crystal & method & remark & static relative permittivity ε_r \\
\hline
amorphous Ca80Zr20 oxide & ML-r²SCAN & a learned potential made the glass & 15.5 \\
amorphous Ge0.59Zr0.22Si0.19Ox & ML-r²SCAN & a learned potential made the glass & 7.7 \\
amorphous Hf0.45Sr0.39Nb0.16O1.69 & ML-r²SCAN & a learned potential made the glass & 15.9 \\
amorphous Ge0.29Ti0.26Si0.23Ta0.22O2.11 & ML-r²SCAN & a learned potential made the glass & 10.0 \\